Q: What does ML-DFT-r2SCAN give for Cu-doped Au at 600 K?
A: The grain boundary segregation free energy is -0.1 eV.

Q: What does ML-DFT-r2SCAN give for Ru-doped Co at 900 K?
A: The grain boundary segregation free energy is -0.2 eV.

Q: What does ML-DFT-r2SCAN give for Mn-doped Ti at 850 K?
A: The grain boundary segregation free energy is -0.2 eV.

Task: estimate the ML-DFT-r2SCAN result for F-doped Pt at 900 K.
Answer: grain boundary segregation free energy -0.6 eV